# Learned estimates of DFT results for real and hypothetical materials (not first-principles results)

formula; space group; system; functional; remark; result
PtY on amorphous ZrO2; -; -; ML-r2SCAN meta-GGA; "a learned potential made the glass; this method failed a lab check"; effective work function 3.61 eV
In2Ge2O7(010) [C2/m]/Te(10-10) [P3121] stack; -; -; ML-r2SCAN+rVV10; this method failed a lab check; work of separation 0.56 J/m²
Pd4AuMg; P-3; -; ML-r2SCAN meta-GGA; -; plasma frequency 4.38 eV
amorphous Mg–P–Se (46 at.% Mg, 27 at.% P and 27 at.% Se); -; -; ML-r2SCAN+rVV10; a learned potential made the glass; Young's modulus 51.8 GPa
ordered Li0.5Na0.5InTe2; I-4; calculated at 300 K; ML-r2SCAN+rVV10; -; isotopically pure lattice thermal conductivity 1.48 W/(m K)
amorphous Si32Ge25Se29Te14; -; -; ML-r2SCAN+rVV10; a learned potential made the glass; Young's modulus 37.4 GPa
β-Al0.5In0.25Ga1.25O3/β-AlInxGa1−xO3 (x = 0.25) heterojunction (substrate: β-Al0.75Ga1.25O3(−201)); -; -; an ML model of a dielectric-dependent hybrid with spin–orbit coupling; this method failed a lab check; electron barrier from the first layer into the second 0.37 eV
amorphous Nb2O5 on InAlAs2; -; -; ML-r2SCAN with hybrid band edges; "a learned potential made the glass; this method failed a lab check"; electron barrier 0.29 eV
Al5Nb3O12; P63/m; tin dopant on an aluminum site; ML-HSE06 hybrid DFT; further charges may be stable; transition level above valence band (0/-1) 1.74 eV
amorphous As45Sb9Te46; -; -; an ML model of a learned potential; -; density 5.46 g/cm³
Fe(110) in contact with SnO2(101); -; -; ML-r2SCAN+rVV10 with HSE06 band edges; -; electron barrier -0.20 eV
C14H20Cl2N2; Cm; -; ML-HSE06 hybrid DFT; -; estimated band gap 4.99 eV
Tl2HfTe3; P21/m; -; ML-r2SCAN meta-GGA; -; electronic permittivity by r2SCAN 12.5
ordered Ba0.5Sr0.5Mg3; Amm2; -; ML-r2SCAN meta-GGA; -; bulk modulus 24.3 GPa
MgAg on ZnS(001); -; -; ML-r2SCAN with HSE06 band edges; this method failed a lab check; electron barrier 1.01 eV
NiPt; P4/mmm; (101) surface; ML-RPBE; -; adsorption energy of S by RPBE -1.36 eV
GeSb2Te4(0001) [R-3m]/PbZrO3(001) [Pbam] stack; -; -; ML-r2SCAN+rVV10; this method failed a lab check; work of separation 0.41 J/m²
K6LaIrTa6O21; R-3; -; ML-r2SCAN meta-GGA; -; electron effective mass 1.11 electron masses
Cd2Al2Te5; P-3m1; -; ML-r2SCAN meta-GGA; -; bulk modulus 23.9 GPa
In0.1875Ga0.8125As0.75P0.25/AlP0.875Sb0.125 on GaP(001); -; -; ML-HSE06 with spin–orbit coupling; this method failed a lab check; electron barrier from the first layer into the second -0.48 eV
Ba2MgH6; P-3m1; (0001) surface, from the bulk band edges; ML-r2SCAN meta-GGA; -; ionization energy 3.62 eV
Li6Al4BRh3F24; R-3m; -; ML-HSE06 hybrid DFT; -; estimated band gap 2.73 eV
CaI2(0001) [P-3m1]/K2S(111) [Fm-3m] interface; -; -; ML-r2SCAN+rVV10 with HSE06 band edges; -; valence offset (film less substrate) -2.80 eV
K4Si23; Pm-3n; -; ML-r2SCAN, quasi-harmonic to first order; -; mean linear thermal expansion at 300 K by r2SCAN 9.2 10⁻⁶/K